Estimates for ideal, clean interfaces

{"formula": "monoclinic TaAs2 (10-1)/hexagonal Pt2Si3 (0001) interface", "xc": "ML-predicted r²SCAN+rVV10", "ideal work of separation [J/m2]": 1.56}
{"formula": "orthorhombic LaRh (010)/δ-TaNi3 (001) interface", "xc": "ML-predicted r²SCAN+rVV10", "ideal work of separation [J/m2]": 2.95}
{"formula": "Pnma Pd3B(001) on P213 CoSi(110)", "xc": "ML-predicted r²SCAN+rVV10", "ideal work of separation [J/m2]": 3.23}
{"formula": "NiAl (110) coating on YVO4 (100)", "xc": "ML-predicted r²SCAN+rVV10", "remark": "this method failed a lab check: a work of adhesion's change between two substrates", "ideal work of separation [J/m2]": 0.75}